Properties predicted by machine learning (not calculations)

Task: estimate the ML-DFT-r2SCAN result for copper gallium germanide (Cu$_6$GaGe) in No. 25.
Answer: worst-axis resistivity scaling figure of merit ρ$_0$ × λ 10.3 ×10⁻¹⁶ Ω m²